crystal & symmetry & system & functional & remark & result \\
\hline
In-Au-Ga compound In$_3$Au$_2$Ga & No. 25 & - & ML-r2SCAN meta-GGA & - & formation energy per atom -0.2 eV atom⁻¹ \\
In0.4375Al0.375Ga0.1875As0.875Sb0.125/In0.625Ga0.375As0.5Sb0.5 on Zn0.125Cd0.875Se(001) & - & - & ML-HSE06 + spin-orbit coupling & this method failed a lab check & valence band discontinuity ΔE$_v$ (positive if higher in In$_{0.4375}$Al$_{0.375}$Ga$_{0.1875}$As$_{0.875}$Sb$_{0.125}$) -0.4 eV \\
zirconium molybdenum carbide (Zr$_2$Mo$_3$C$_5$) & No. 194 & - & ML-r2SCAN meta-GGA & - & K$_0$ 306 GPa \\
GeS$_2$ & No. 137 & point defect As$_\text{S}$ & ML-r²SCAN+rVV10 with HSE06 band edges & further charges may be stable & (1+/0) defect level above the top of the valence band 1.0 eV \\
Zn$_2$SiS$_4$ & No. 82 & temperature: 300 & ML-r2SCAN meta-GGA & - & directionally averaged lattice thermal conductivity κ$_l$ at 300 K for a monoisotopic composition (Peierls–Boltzmann equation, r2SCAN) 12 W m-1 K-1 \\
lanthanum sulfide (LaS) & No. 225 & neutral point defect v$_\text{La}$, La-rich & ML-r²SCAN+rVV10 & - & E$_f$ 2.7 eV \\
non-crystalline Si$_{0.75}$Sc$_{0.25}$O$_x$N$_y$ (N/(N+O) = 0.18) & - & - & an ML model of a learned potential & - & volumetric mass density 2.7 g/cc \\
BaP$_2$S$_6$ & No. 12 & - & ML-r²SCAN+rVV10 & - & m$_h$ 1.5 m_e \\
cubic LaAlO$_3$(110) on top of cubic Mg$_2$Sn(110) & - & - & ML-r²SCAN+rVV10 with HSE06 band edges & - & valence band discontinuity ΔE$_v$ (positive if higher in LaAlO$_3$) -4.4 eV \\
Be7TlSn8As16 & I-4 & neutral As vacancy, As-rich & ML-r²SCAN+rVV10 & - & E$_f$ 1.2 eV \\
InGaAs$_2$ channel with an a-In$_2$O$_3$ dielectric & - & - & ML-r²SCAN with hybrid band edges & a learned potential made the glass; this method failed a lab check & conduction band offset (In$_2$O$_3$ relative to InGaAs$_2$) -0.6 eV \\
strontium calcium selenide (SrCa$_2$Se$_3$) & No. 164 & point defect N$_\text{Se}$ & ML-HSE06 hybrid DFT & further charges may be stable & (0/1-) defect level above the top of the valence band 1.1 eV \\
body-centered tetragonal In & - & Zn as a dilute alloying solute & ML-r2SCAN meta-GGA & - & enthalpy of solution from the pure element 0.4 eV \\
VN$_3$S$_2$Cl$_2$ & No. 2 & - & ML-r²SCAN+rVV10 & - & m$_h$ 4 m_e \\
tetragonal GeO$_2$(100) with an orthorhombic TiGe$_2$(111) overlayer & - & - & ML-r²SCAN+rVV10 with HSE06 band edges & this method failed a lab check & Schottky barrier to the conduction band 0.0 eV \\
Fe-Ni-Ir compound Fe$_2$Ni$_8$Ir & No. 12 & - & ML-r2SCAN meta-GGA & - & formation energy per atom -0.1 eV atom⁻¹ \\
TiSn3O8 & Cmmm & - & ML-r2SCAN meta-GGA & - & formation energy per atom -2.2 eV atom⁻¹ \\
lanthanum francium potassium sulfide (La$_2$FrKS$_5$) & No. 62 & - & ML-r2SCAN meta-GGA & - & static dielectric constant κ 13 \\
SrAcMgAsO$_6$ & No. 1 & - & ML-GW (G0W0@r²SCAN) & - & estimated band gap E$_g$ 6.0 eV \\
Mn3TaSiC7 & Cmcm & - & ML-r2SCAN meta-GGA & - & shear modulus of elasticity 145 GPa \\
cubic CdF$_2$(111) on top of cubic GaAs(111)A, lattice match 2 & - & - & ML-r²SCAN+rVV10 with HSE06 band edges & - & valence band discontinuity ΔE$_v$ (positive if higher in CdF$_2$) -4.8 eV \\
Ti-Mo-Be compound TiMo$_2$Be$_9$ & No. 166 & - & ML-r²SCAN, quasi-harmonic to first order & - & direction-averaged linear expansion coefficient α$_L$(300 K) computed with the r2SCAN functional 8 ×10⁻⁶ K⁻¹ \\
skutterudite CoSb$_3$(110) with a cubic NiAl(110) overlayer & - & - & ML-r²SCAN+rVV10 with HSE06 band edges & this method failed a lab check & Schottky barrier to the conduction band 0.6 eV \\
CaLa3VO8 & Cmcm & - & ML-r²SCANh & without LO-TO splitting & highest-frequency Γ mode without LO–TO splitting 878 cm-1 \\
KNaGe2O5 & P21/c & (100) surface & ML-r²SCAN+rVV10 & - & ionization potential 5.2 eV \\
NaCaB$_3$N$_4$ & No. 88 & (112) surface & ML-r2SCAN meta-GGA & - & ionization potential 3.7 eV \\
amorphous Ca74B26 oxide & - & - & ML-r²SCAN with HSE06's shift & a learned potential made the glass; this method failed a lab check & estimated optical band gap (Tauc) 5.3 eV \\
Cu(111) on SiO2(111) (α-cristobalite structure) & - & - & ML-r²SCAN+rVV10 with HSE06 band edges & - & Schottky barrier to the conduction band 4.8 eV \\
cubic KCl(100) deposited on zircon-type YVO$_4$(100) & - & - & ML-r²SCAN+rVV10 & this method failed a lab check & work of interfacial separation 0.5 J/m^2 \\
sodium lanthanum indium selenide (Na$_2$LaInSe$_4$) & No. 155 & - & ML-r2SCAN meta-GGA & - & ion-clamped dielectric constant 5.7 \\
BaCd5O6 & C2/m & (131) surface, from the bulk band edges & ML-HSE06 hybrid DFT & - & ionization potential 5.0 eV \\
N in Ni at 750 K & - & - & ML-r2SCAN meta-GGA & - & GB segregation free energy -0.8 eV \\